crystal, functional, remark, static dielectric constant
amorphous Si49Au37Li14 oxide, ML-r2SCAN, a learned potential made the glass, 8
amorphous SnO2-Ga2O3-ZrO2-Ta2O5 (molar ratio 64.7:10:17.6:7.6), ML-r2SCAN, a learned potential made the glass, 16
amorphous Al19Te48Se33, ML-r2SCAN, a learned potential made the glass, 21
amorphous ZrO2-HfO2-TiO2-Lu2O3 (molar ratio 60.7:25.1:9.4:4.7), ML-r2SCAN, a learned potential made the glass, 22
amorphous Y54Al36La10 oxide, ML-r2SCAN, a learned potential made the glass, 16
amorphous B0.67Ba0.33O0.43N0.6, ML-r2SCAN, a learned potential made the glass, 10
amorphous TeO2-SiO2 (molar ratio 59:41), ML-r2SCAN, a learned potential made the glass, 12
amorphous HfO2-Al2O3-Ta2O5-SiO2 (molar ratio 55.6:17.2:15.2:11.9), ML-r2SCAN, a learned potential made the glass, 14
amorphous Nb2O5-SiO2-TiO2 (molar ratio 52.7:29:18.3), ML-r2SCAN, a learned potential made the glass, 18
amorphous Al62Mo21Si17 oxide, ML-r2SCAN, a learned potential made the glass, 8
amorphous Hf81W19 oxide, ML-r2SCAN, a learned potential made the glass, 17
amorphous SnO2-HfO2 (molar ratio 73:27), ML-r2SCAN, a learned potential made the glass, 16
amorphous Ge51S22Te20Si7, ML-r2SCAN, a learned potential made the glass, 21
amorphous Se55Ge21As20Te4, ML-r2SCAN, a learned potential made the glass, 10
amorphous Ni88B12 oxide, ML-r2SCAN, a learned potential made the glass, 11
amorphous Zr37Te44Se19, ML-r2SCAN, a learned potential made the glass, 21